ML-r2SCAN with hybrid band edges gives a Ga2Zn2O5/GaN stack (remark: a learned potential made the glass; this method failed a lab check) a conduction-band offset ΔE_c (insulator minus the semiconductor) of 0.0 eV.
ML-r2SCAN gives the Be impurity in Al at T = 900 K a GB segregation free energy of -0.4 eV.
ML-r2SCAN+rVV10 with HSE06 band edges predicts that the YAg(110) (Pm-3m)/ZnSb2O6(100) (P4_2/mnm) interface (remark: this method failed a lab check) has a Schottky barrier Φ_n of -0.6 eV.
ML-r2SCAN predicts that a neutral terbium vacancy (VTb) in tetragonal Tb2ZnIr2 (P4/mbm, tetragonal) (terbium chemical potential at its upper limit) has an energy of formation of 3.9 eV.
ML-r2SCAN predicts that the (10-10) face of hexagonal U2GeS (P6_3/mmc, hexagonal) has a work function of 3.6 eV.
ML-HSE06+SOC gives the In0.4375Ga0.5625As–Al0.0625Ga0.9375As0.125Sb0.875 heterointerface (substrate: GaAs(001)) (remark: this method failed a lab check) a conduction-band edge of the second layer above that of the first layer of 0.5 eV.
an ML model of the study of a defect (r2SCAN, against HSE06's band edges) gives the hydrogen interstitial (H(i)) in cubic ZnIr2S4 (Fd-3m, cubic) (remark: further charges may be stable) a defect formation energy (DFE) with E_F at the center of the band gap, under defect-favoring growth conditions of 2.1 eV.
ML-r2SCAN+rVV10 with HSE06 band edges gives Ge2Sb2Te5(0001) (P-3m1) on a BiVO4(11-1) (C2/c) substrate a valence-band edge of the film above that of the substrate of 1.7 eV.
an ML model of a dielectric-dependent hybrid+SOC predicts that the Ba0.5Pb0.5TiO3–CaZr0.75Ti0.25O3 heterointerface (substrate: PrScO3(001)) (remark: this method failed a lab check) has a conduction-band edge of the second layer above that of the first layer of 1.1 eV.
ML-r2SCAN gives orthorhombic Y2MoN3 (Pmc2_1, orthorhombic) a ħω_p (r²SCAN) of 1.4 eV.
ML-r2SCAN+rVV10 with HSE06 band edges gives CdZnTe2(100) (P-4m2) [zincblende (110)] on a MgSiN2(010) (Pna2_1) substrate, lattice match 2 a valence-band edge of the film above that of the substrate of 1.7 eV.
ML-r2SCAN predicts that rhombohedral Pt4GaAl3 (R3, rhombohedral) has a ρ(300 K) of 27 uOhm cm.
ML-r2SCAN gives melt-quenched amorphous Si0.82Ti0.11Mg0.07O1.93 (remark: a learned potential made the glass) an estimated E_gap (incl. tail states) of 3.3 eV.
ML-r2SCAN+rVV10 gives amorphous Si53La37Mo10 oxide (remark: a learned potential made the glass) a density ρ of 4.4 g cm⁻³.
ML-r2SCAN gives an IrGa contact on InGaP2(001) a specific interfacial energy of 0.6 J m-2.
ML-r2SCAN gives Ba3SrLa3Si10 (C2) a modulus of rigidity of 37 GPa.